Surrogate-model predictions

formula & method & remark & interfacial work of separation [J m⁻²] \\
\hline
Fm-3m TaN(100) on P4/nmm HfSiS(001) & surrogate r²SCAN+rVV10 & - & 1.34 \\
Na(110) in contact with Y2Si2O7(110) & surrogate r²SCAN+rVV10 & this method failed a lab check: a work of adhesion's change between two substrates & 0.65 \\
P3121 Te(10-10) on Pnma GaO2H(100) & surrogate r²SCAN+rVV10 & - & 0.29 \\
HfSi2(021)/BiI3(01-12) & surrogate r²SCAN+rVV10 & this method failed a lab check: work of separation & 0.62 \\
ZnAs(010)/BaZnF4(110) & surrogate r²SCAN+rVV10 & - & 0.57 \\
P6/mmm ThNi2(10-10) on P63/mmc Ta3AlC2(0001) & surrogate r²SCAN+rVV10 & - & 5.05 \\
Zr(10-10)/CoSn2(101) & surrogate r²SCAN+rVV10 & - & 2.92 \\
R3m RbIO3(11-20) on I4/mmm La2O2Te(103) & surrogate r²SCAN+rVV10 & - & 0.71 \\
P4/nmm WO3(001) on I-4 ZnGa2Te4(100) & surrogate r²SCAN+rVV10 & - & 0.24 \\
Ti6Ge5(010)/YRh2(100) & surrogate r²SCAN+rVV10 & - & 3.57 \\
SrHg(100)/Tc(10-10) & surrogate r²SCAN+rVV10 & - & 2.52 \\
Mg(0001) on BaO(110) (rock salt structure) & surrogate r²SCAN+rVV10 & this method failed a lab check: a work of adhesion's change between two substrates & 1.07 \\
V3B2(110)/HfIr3(100) & surrogate r²SCAN+rVV10 & - & 6.31 \\
Pnma TiB(101) on Pnma ThSe2(001) & surrogate r²SCAN+rVV10 & this method failed a lab check: work of separation & 2.37 \\
PdCu3(100)/IrGe(001) & surrogate r²SCAN+rVV10 & - & 2.93 \\
CoAl2O4(111)/K3P(10-10) & surrogate r²SCAN+rVV10 & - & 1.41 \\